Every entry in this file is a machine-learned estimate of what the listed functional would return, not a calculated or measured result. Some random noise has been added.

In the ML-estimated HSE06 description of substitutional B on the Cu site as a nearest neighbour of Fe at a site normally held by Cu in cuprite Cu2O, the pair dissociation energy (energy needed to split the neutral pair into isolated neutral defects) is 2.2 eV.
The ML-estimated HSE06 number for the pair binding energy (neutral charge states, negative if unbound) of a pair of adjacent defects in Ge (Fd-3m) comprising B at a site normally held by Ge and the Zn interstitial is 1.5 eV.
The pairwise binding energy obtained with ML-estimated HSE06 for Ga substituting for W and an empty W lattice site side by side in monolayer WS2 (remark: all defects neutral) is about 0.97 eV.
Based on ML-estimated HSE06, the defect binding energy (pair and separate parts all uncharged, positive means bound) for a pair of adjacent defects in germanium comprising substitutional Ru on the Ge site and the Fe interstitial is estimated at 1.48 eV.
For the impurity-modified work of separation for an overlayer of Ru(0001) on Si-ended X1 oxyorthosilicate-type La2SiO5(010) with a sheet density of 1.6e14 S atoms per cm² at the buried interface (remark: this method failed a lab check: a work of adhesion's change between two substrates), the ML-estimated r2SCAN+rVV10 value is 1.1 J/m².
Checked the ML-estimated r2SCAN dopant segregation energy (positive if the dopant prefers the semiconductor interior to every interface site) for Be at a site normally held by Ge where Na meets Ge(110) (remark: an idealized interface) and got about -0.60 eV.
As for a substitutional As atom at the plane of contact between ZrSi2 and Si(110) (remark: an idealized interface), the dopant segregation energy (positive if the dopant prefers the semiconductor interior to every interface site) with ML-estimated r2SCAN comes out at about -1.1 eV.
Estimated interstitial binding energy (relative to the existing neutral cluster and a distant neutral interstitial, positive if bound) for one W atom in an interstitial position attached to the Sb4V cluster in Si (Fd-3m) (ML-estimated HSE06): about 1.6 eV.
With exchange and correlation described by ML-estimated HSE06, the binding energy (energy released when two neutral defects form a neutral pair) for interstitial Ag next to the Ta-on-Ge substitution in SiGe, ordered as zinc blende (the real alloy is random) is 0.6 eV.
In ML-estimated r2SCAN, the bulk-to-interface segregation energy associated with a single Cu interstitial where Er5Si3 meets Si(111) (remark: an idealized interface) is -2.3 eV.
